Estimates, from a fitted model

Each compound, then its ML-estimated band gap [eV]
Rb5Ti6Ag0.9Al0.1Se27 1.2
PrV4HO12 2.5
SrLa2Te5O14 3.8
Er4InAsS9 2.1
Sr2BiH 0.61
LiCr(SO4)2 3.3
CuFe0.9Mn0.1O2 1.3
CsV3O8 2.1
Ir2Si3Se3 1.1
ZnMg5O6 6.3
Cs2Ga4S7 3.5
Rb0.99Cs0.01Cl 8.4
Sr3In2O6 3.2
CsInO2 3.5
InAsTeSe2 1.0
NiSi2(SN)2 2.1
K3In3Si7S20 3.2
TlCoBr3 2.7
Ga4SnTe7 1.2
Co0.0012Si0.059Sn0.0138Ge0.926 0.70
Ca2CdSeO6 3.9
CdInPTe 1.2
MgBi2O4 2.8
Ga0.95Al0.05S 2.6